Estimates only: a machine-learned model predicted what each named method would give, and no value below is a calculation or measurement. Some random noise has been added.

Method: ML-predicted r2SCAN; property: bulk-to-interface transfer energy (dopant energy at the best interface site minus that in the semiconductor); structure: one Li atom in an interstitial position at the interface of ZrGe2 (C49) on Si(001) (remark: an idealized interface); value: -0.9 eV.
We consider the Sn(100)/Ta-ended ε-Fe2N-type Ta2N(0001) junction incorporating H at 0.67 monolayer coverage (remark: not checked against measurements), for which the ML-predicted r2SCAN work of adhesion (energy per area to part the interface into relaxed surfaces, leaving the impurity where the energy is lower) is 2.1 J/m2.
For the nearest-neighbour pair of a single Ga vacancy and Cr on the Ga sublattice in GaN, ML-predicted HSE06 gives the neutral-pair binding energy (positive when the pair is more stable than its separate neutral parts) as 2.1 eV.
Property: work of separation (relaxed separated slabs minus the joined interface, per unit area, with the impurity on its preferred side); system: an interface holding Si at an areal density of 2.3 nm^-2 between Cu(001) and VSi-ended V3Si(001) (A15 structure) (remark: this method has passed no lab check, and failed one on pairs that react); ML-predicted r2SCAN+rVV10 value: 3.57 J/m².
Note on one Cu atom in an interstitial position at the boundary between SiGe(001) and a film of TiAl (remark: an idealized interface): segregation energy (best interface site versus semiconductor bulk, negative values favour pile-up) with ML-predicted r2SCAN is -2.8 eV.
For a system consisting of interstitial S with an extra Zr atom between lattice sites as its nearest neighbour in zinc-blende AlAs, the ML-predicted HSE06 binding energy (neutral pair relative to its separate neutral parts, positive if bound) is 2.0 eV.
